Machine-learning estimates, not calculations

formula & method & remark & interfacial work of separation [J/m2] \\
\hline
P-62m Pd2Si(0001) on R-3m CdCl2(0001) & ML-estimated r2SCAN+rVV10 & this method failed a lab check: work of separation & 0.46 \\
film of tetragonal Mo2N(100) on cubic TlCl(110) & ML-estimated r2SCAN+rVV10 & this method failed a lab check: work of separation & 0.96 \\
film of hexagonal CuAlO2(10-10) on rhombohedral RbLaS2(0001) & ML-estimated r2SCAN+rVV10 & - & 0.26 \\
R-3m PtCoO2(0001) on P63/mmc Ti3SiC2(0001) & ML-estimated r2SCAN+rVV10 & - & 7.42 \\
I4/mmm Hf3Te2(001) on P42/n Zr3Si(100) & ML-estimated r2SCAN+rVV10 & - & 1.44 \\
Pnma PtSi(101) on P63/mmc Ta3AlC2(0001) & ML-estimated r2SCAN+rVV10 & - & 4.25 \\
film of cubic BP(100) on monoclinic MgV2O6(10-1) & ML-estimated r2SCAN+rVV10 & - & 1.59 \\
film of cubic NbC(100) on cubic AgSbF6(100) & ML-estimated r2SCAN+rVV10 & this method failed a lab check: work of separation & 1.2 \\
film of hexagonal Nb3Te4(10-10) on cubic KH(100) & ML-estimated r2SCAN+rVV10 & this method failed a lab check: work of separation & 0.85 \\
P4/nmm InBi(001) on I41md NbAs(001) & ML-estimated r2SCAN+rVV10 & - & 1.96 \\
Fm-3m Co(100) on Pm-3m BaSnO3(110) & ML-estimated r2SCAN+rVV10 & this method failed a lab check: work of separation & 2 \\
film of rhombohedral Y2C(0001) on cubic Ag(111) & ML-estimated r2SCAN+rVV10 & - & 2.5 \\
Fm-3m Cu(100) on Pnma CaH2(001) & ML-estimated r2SCAN+rVV10 & this method failed a lab check: work of separation & 1.28 \\
film of orthorhombic NiGe(011) on trigonal ZrTe2(0001) & ML-estimated r2SCAN+rVV10 & - & 0.55 \\
film of cubic HoMg(100) on hexagonal Zr5Si3(10-10) & ML-estimated r2SCAN+rVV10 & - & 2.8 \\
film of orthorhombic W2C(010) on tetragonal Ta5Ge3(110) & ML-estimated r2SCAN+rVV10 & - & 5.46 \\
film of hexagonal Cd(0001) on cubic BaTe(100) & ML-estimated r2SCAN+rVV10 & this method failed a lab check: work of separation & 0.57 \\
film of tetragonal Hf2Si(211) on orthorhombic Ag3Sn(100) & ML-estimated r2SCAN+rVV10 & - & 2.47 \\
film of cubic TiIr3(110) on cubic HfMo2(110) & ML-estimated r2SCAN+rVV10 & - & 6.47 \\
film of monoclinic Ta2Te3(20-1) on cubic Rh(111) & ML-estimated r2SCAN+rVV10 & - & 1.47 \\
Rh(001) on Ti-ended Ti5Si3(0001) (Mn5Si3 structure) & ML-estimated r2SCAN+rVV10 & this method has passed no lab check, and failed one on pairs that react & 5.59 \\
Pm-3m HoRh(110) on P63/mmc MoS2(0001) & ML-estimated r2SCAN+rVV10 & this method failed a lab check: work of separation & 1.43 \\
V(110) on KMgF3(110) (cubic perovskite structure) & ML-estimated r2SCAN+rVV10 & this method failed a lab check: a work of adhesion's change between two substrates & 0.8 \\
film of trigonal CaSb2O6(10-11) on cubic SrF2(111) & ML-estimated r2SCAN+rVV10 & - & 1 \\